These calculated values have been blurred a little, so none is exact

approximate HSE06 run on w-AlN, nearest-neighbor pair of a Zr_Al substitution and a Be_Al substitution finished: fixed-charge binding energy for Be_Al(-1) + Zr_Al(+1) → Be_Al–Zr_Al(0) = 0.65 eV
approximate HSE06 run on 3C-SiC, vacancy of Si next to a vacancy of Si (remark: v_Si–v_Si(-2) can rearrange into a lower defect; v_Si can rearrange into a lower defect) finished: fixed-charge binding energy for v_Si(-1) + v_Si(-1) → v_Si–v_Si(-2) = -0.93 eV